Estimates for ideal, clean interfaces

Pm-3m TbHg(100) on Pm-3n Nb3Au(100) by estimated r²SCAN+rVV10 -> work of separation 3.41 J/m²
face-centered cubic Ag (111)/tetragonal NiSi₃P₄ (102) by estimated r²SCAN+rVV10 (remark: this method failed a lab check: work of separation) -> work of separation 1.46 J/m²
B2 HoMg (100)/spinel MgIn₂S₄ (100) by estimated r²SCAN+rVV10 (remark: this method failed a lab check: work of separation) -> work of separation 3.44 J/m²
tetragonal Y₂BiO₂ (101)/cubic V₃Sb (110) by estimated r²SCAN+rVV10 -> work of separation 2.86 J/m²
cubic NiAl (110)/sillenite Bi₁₂SiO₂₀ (110) by estimated r²SCAN+rVV10 (remark: this method failed a lab check: work of separation) -> work of separation 1.39 J/m²
scheelite-structured SrMoO₄ (001)/Ta (110) interface by estimated r²SCAN+rVV10 (remark: this method failed a lab check: a work of adhesion's change between two substrates) -> work of separation 1.77 J/m²
cubic ScNiBi (100)/tetragonal BiOBr (001) by estimated r²SCAN+rVV10 -> work of separation 0.61 J/m²
hexagonal WSe₂ (0001)/orthorhombic BaSi₂O₅ (100) by estimated r²SCAN+rVV10 -> work of separation 0.26 J/m²
cubic ScPt (111)/cubic AlP (110) by estimated r²SCAN+rVV10 (remark: this method failed a lab check: work of separation) -> work of separation 2 J/m²
I41/amd YSi2(103) on Fm-3m TiN(100) by estimated r²SCAN+rVV10 -> work of separation 1.13 J/m²
Cmcm Zr3AlN(021) on I4/mmm Pt2Si(101) by estimated r²SCAN+rVV10 -> work of separation 3.94 J/m²
I4/mcm Hf2Ge(101) on Pm-3m AuZn(100) by estimated r²SCAN+rVV10 -> work of separation 3.07 J/m²
I4/mmm Ba2HfS4(001) on Pn-3m SiC2N4(100) by estimated r²SCAN+rVV10 -> work of separation 0.53 J/m²
cubic PbTiO₃ (110)/tetragonal BaWO₄ (001) by estimated r²SCAN+rVV10 -> work of separation 0.75 J/m²
cubic K₂O (111)/hexagonal CaIn₂P₂ (0001) by estimated r²SCAN+rVV10 -> work of separation 0.51 J/m²
orthorhombic Ba₂ZnSb₂ (010)/α-ZnAl₂S₄ (100) by estimated r²SCAN+rVV10 -> work of separation 0.84 J/m²
cubic YB₁₂ (110)/cubic RuAl (110) by estimated r²SCAN+rVV10 -> work of separation 4.65 J/m²
cubic Mo₃Ge (100)/tetragonal HfO₂ (001) by estimated r²SCAN+rVV10 (remark: this method failed a lab check: work of separation) -> work of separation 1.94 J/m²
cubic PtSn₂ (110)/tetragonal MoO₂ (100) by estimated r²SCAN+rVV10 -> work of separation 0.62 J/m²
C2/m Nb6C5(11-1) on Fm-3m Ca(111) by estimated r²SCAN+rVV10 -> work of separation 2.43 J/m²
orthorhombic ThS₂ (100)/hexagonal MoTe₂ (0001) by estimated r²SCAN+rVV10 -> work of separation 0.26 J/m²
tetragonal TaAs (001)/AuCu3-type TmIn₃ (100) by estimated r²SCAN+rVV10 -> work of separation 3.02 J/m²
tetragonal MgF₂ (101)/tetragonal HfO₂ (100) by estimated r²SCAN+rVV10 -> work of separation 1.27 J/m²
Ir(001) on Co-ended CoSi(111) (FeSi structure) by estimated r²SCAN+rVV10 (remark: this method has passed no lab check, and failed one on pairs that react) -> work of separation 4.79 J/m²